| Compound | Space group | Case | Theory | Remark | Result |
|---|---|---|---|---|---|
| AlSiSe | R-3m | Se vacancy | ML-r2SCAN with HSE06 band edges | further charges may be stable | (1+/0) charge transition level above the VBM 0.32 eV |
| Hf3Ni on ZrO2 | - | - | ML-DFT-r2SCAN | a learned potential made the glass; this method failed a lab check | effective work function 3.68 eV |
| bilayer ScOBr | - | - | ML-r2SCAN+rVV10 | this method failed a lab check | interfacial work of separation 0.213 J/m2 |
| Ge0.75Si0.25–Ge0.625Si0.375 heterointerface, strained to Si0.5Ge0.5 (001) | - | - | ML-HSE06 + spin-orbit coupling | this method failed a lab check | conduction-band edge of Si0.375Ge0.625 above that of Si0.25Ge0.75 -0.06 eV |